triclinic CaSn3Cl8 (P-1) by ML-r2SCAN+rVV10 → energy of formation -1.59 eV/atom
tetragonal In3Ga3SiS8 (P4222) by ML-r2SCAN+rVV10 → energy of formation -0.66 eV/atom
Th8Mn8Si7GeS8 (P4/nmm) by ML-r²SCAN → energy of formation -1.24 eV/atom
orthorhombic MgGa4Ni9RuRh (Amm2) by ML-r²SCAN → energy of formation -0.25 eV/atom
tetragonal Ti5Ru5Br8Cl12 (I4cm) by ML-r2SCAN+rVV10 → energy of formation -1.31 eV/atom
La5In2Ni5Bi3 (P63mc) by ML-r2SCAN+rVV10 → energy of formation -0.66 eV/atom
monoclinic K5CaTaP4 (Cc) by ML-r2SCAN+rVV10 → energy of formation -0.74 eV/atom
MgZr4TiFe4SnO16 (I4mm) by ML-r²SCAN → energy of formation -2.67 eV/atom